Machine-learning estimates for possibly hypothetical materials (not first-principles results).

ML-hybrid DFT (HSE06) run on CaCr3(BO3)4 (R32) finished: predicted E_gap = 0.00 eV
ML-r²SCAN+rVV10 run on VCl3 homobilayer (remark: this method failed a lab check) finished: reversible work of separation per unit interface area = 0.199 J/m^2